Formula & Space group & Case & Method & Remark & Result \\
\hline
InMg2VF8 & Cmmm & - & ML-r2SCAN+U & - & bulk modulus 85 GPa \\
amorphous Al84Ba16 oxide & - & - & ML-r2SCAN+rVV10 & a learned potential made the glass & formation energy -3.3 eV/atom \\
Li2Mo3S4 & P1 & - & ML-HSEsol & without LO-TO splitting & highest zone-center phonon frequency 467 cm⁻¹ \\
calcium bismuth zirconium sulfide CaBi2ZrS6 & C2/c & hydrogen interstitial defect (H_i) & ML-r2SCAN with HSE06 band edges & further charges may be stable & transition level above valence band (+1/0) 1.9 eV \\